ML-DFT (r2SCAN) predicts that La2Au4GeAs3 (space group No. 115) has an absorptive part of the interband relative permittivity at 3 eV of 14.5. ML-r²SCAN+rVV10 predicts that Cs3Tl5Hg3Br15 (space group No. 164) has an absorptive part of the interband relative permittivity at 3 eV of 0.756. ML-DFT (r2SCAN) gives Hf8Zn8Ni3Pd3Pt2 (space group No. 7) an absorptive part of the interband relative permittivity at 3 eV of 13.9. ML-DFT (r2SCAN) predicts that La5Mn3In2 (space group No. 199) has an absorptive part of the interband relative permittivity at 3 eV of 10.7.